Surrogate-model predictions

* monoclinic HfO₂, Feᵢ–Oᵢ center: ML-estimated HSE06 (remark: shallow levels aren't counted) (-/2-) CTL above the VBM 4.17 eV